Estimates, from a fitted model

# ML-estimated ΔH_f [eV atom⁻¹]; ML-estimated Young modulus [GPa]
FBr is -0.58, 15
V₈Mo is -0.05, 120
PdCl₄ is -0.41, 21
CeO₆ is -1.46, 41
Zr0.06Re0.94Br4 is -0.53, 17
Er₀.₀₁₈₂Ti₀.₈₈₉₈W₀.₂Al₀.₈₉₂ is -0.37, 190
Cu₂AsHSe₅ is -0.12, 41
NRh is 0.08, 270
FeH₈SeO₈ is -1.09, 40
Au₂Li₃ is -0.43, 51
Y5Ga24 is -0.41, 100
Y₅Eu₂I₉ is -1.46, 32
YAl₉Fe₂ is -0.35, 170
Nd0.4Sm0.6FeO3 is -2.82, 210
Mo₀.₂₁Pt₁.₇₉ is -0.10, 220
Gd₃Co₄ is -0.20, 72